## Cu₂FeO₆Sn (Amm2)
ML-r2SCAN results
E_f: -1.19 eV atom⁻¹